Learned estimates of DFT results for materials that may not exist (not first-principles results).

Q: What does ML-HSE06 hybrid DFT give for the point defect Ce_P in cobalt phosphoselenide (CoPSe) (space group P213) (remark: further charges may be stable)?
A: The acceptor ionization energy (-/0) is 0.92 eV.

Task: estimate the ML-r2SCAN with HSE06 band edges result for Fe on Mg's site in MgAl2C2 (space group P-3m1) (remark: further charges may be stable).
Answer: acceptor ionization energy (-/0) 2.05 eV

Q: What does ML-r2SCAN with HSE06 band edges give for the point defect N_Cs in Al7CsO2N6 (space group I-4m2) (remark: further charges may be stable)?
A: The acceptor ionization energy (-/0) is 2.40 eV.

Task: estimate the ML-HSE06 hybrid DFT result for C on As's site in MgSnAs2 (space group I-42d) (remark: further charges may be stable).
Answer: acceptor ionization energy (-/0) 0.05 eV

Q: What does ML-HSE06 hybrid DFT give for the point defect N_Se in Nb2Se9 (space group P-1) (remark: further charges may be stable)?
A: The acceptor ionization energy (-/0) is 1.00 eV.

Task: estimate the ML-HSE06 hybrid DFT result for Np on Ge's site in Ge3N4 (space group P31c) (remark: further charges may be stable).
Answer: acceptor ionization energy (-/0) 2.91 eV

Q: What does ML-r2SCAN+rVV10 with HSE06 band edges give for the point defect N_Se in Pt3Rb2Se4 (space group Fddd) (remark: further charges may be stable)?
A: The acceptor ionization energy (-/0) is 1.09 eV.

Q: What does ML-HSE06 hybrid DFT give for the point defect Br_O in ordered Mg0.5Cd0.5O (space group Cm) (remark: further charges may be stable)?
A: The acceptor ionization energy (-/0) is 2.94 eV.

Q: What does ML-r2SCAN with HSE06 band edges give for Al vacancy in AlGeAs (space group P3m1) (remark: further charges may be stable)?
A: The acceptor ionization energy (-/0) is 0.33 eV.

Q: What does ML-r2SCAN+rVV10 with HSE06 band edges give for the point defect Zr_Sc in ScSbSe3 (space group P21/m) (remark: further charges may be stable)?
A: The acceptor ionization energy (-/0) is 0.99 eV.

Task: estimate the ML-r2SCAN with HSE06 band edges result for the point defect Li_Hg in Hg3Cu6As4S12 (space group R3) (remark: further charges may be stable).
Answer: acceptor ionization energy (-/0) 0.04 eV

Q: What does ML-r2SCAN with HSE06 band edges give for the point defect Si_S in MgAg2SiS4 (space group I-4) (remark: further charges may be stable)?
A: The acceptor ionization energy (-/0) is 1.87 eV.